Predictions of a model fitted to DFT for materials that may not exist (not calculations).

With ML-r²SCAN, we obtain for SrPd2Mg3 [P6/mmm] an absorption of a small sphere in water (700 to 1350 nm) of 3.06 μm²/μm³.
With ML-r²SCAN, we obtain for VRh2 [I4_1/amd] a magnetisation of 0.054 T.
Calculations on Ra3Hf2TiO9 [P-3m1] with ML-r2SCAN + spin-orbit coupling yield a conduction spin splitting coefficient α of 0.0000 eV Å.
With ML-r2SCAN+U, we obtain for Ag3Cd3TeO8 [C2/m] an elastic constant (C44) of 15.1 GPa.
Calculations on ZrFeCu2O4 [C222_1] (calculated at 300 K) with ML-r2SCAN+rVV10 yield a median free path (heat carriers) of 35.4 nm.
With ML-r²SCAN, we obtain for FeCoPd [Imma] a lead of parallel spins over the best other order of 75 meV per magnetic atom.
Calculations on BaSb10O10S6 [C2/c] with ML-r2SCAN shifted to the HSE06 gap yield a birefringence at long wavelengths of 0.143.
With ML-r2SCAN+rVV10, against HSE06's band edges, we obtain for H_i in Ag2CdGeTe3Se [Cm] a defect's deepest level, from the nearer band edge of 0.162 eV.
With ML-vdW-DF-cx, we obtain for ZnIn2 [Cmcm] a volume of 21.7 Å³/atom.
With ML-r2SCAN+rVV10, we obtain for the (10-10) surface of Rb3Bi2Cl9 [P63/mmc] a predicted gap at face of 3.39 eV.
Calculations on YSbSn2O7 [Imma] with ML-r2SCAN shifted to the HSE06 gap yield a refractive index at 589 nm of 2.17.
With ML-r²SCAN, we obtain for Cu7SiNi16Mo9 [P4mm] an absorption of a small sphere in water (700 to 1350 nm) of 3.44 μm²/μm³.
With ML-r2SCAN+rVV10 and r2SCAN, we obtain for MgCdGe2As4 [I-4] a size of hydrostatic d of 0.00 pC/N.
With ML-GW (G₀W₀@r2SCAN), we obtain for AgAl3Sb2Se2 [P4/mmm] a predicted least direct gap of 1.60 eV.
With ML-r²SCAN, we obtain for Sc5Ge4 [P4_12_12] a mean phonon frequency of 177 cm-1.
With ML-r²SCAN, we obtain for neutral V_Rh in Ca2Ge20Pt34Rh [P2_1/c] (Rh-rich conditions) a unrelaxed formation energy of 1.50 eV.